Estimates for ideal, clean interfaces

1. MoTe₂ (0001) [P6₃/mmc]/PbBr₂ (001) [Pnma]: estimated r2SCAN+rVV10 work of separation 0.25 J/m²